Learned estimates of DFT results for known or invented materials (not simulated directly)

Formula, Space group, Theory, Bulk resistivity at room temperature [micro-ohm cm]
Hf₉In₃Co₂Cu₂As₈, Cmm2, ML-r2SCAN meta-GGA, 66
Cs₆Zn₂Ni₁₆S₉, Cmmm, ML-r2SCAN meta-GGA, 83
Rb4Ag3O2, P321, ML-r2SCAN meta-GGA, 42
DyY₂ZnIn₉Ni₁₈, P4mm, ML-r2SCAN meta-GGA, 23